tetragonal Ca₄SbAsO [I4mm]
functional: ML-r2SCAN+rVV10 and r2SCAN
largest electromechanical coupling k_t²: 5.75 %

BaSrSb2O6 [P4/mmm]
functional: ML-r²SCAN
ρ_0 × λ: 27.0 ×10⁻¹⁶ Ω m²

tetragonal CuRuNi₂ [P4/mmm]
functional: ML-r²SCAN
imaginary part of the dielectric function at 633 nm: 32.4

Mg2TaAlB8 [P6/mmm]
functional: ML-r²SCAN
interband contribution to ε_2 at 1.5 eV: 13.0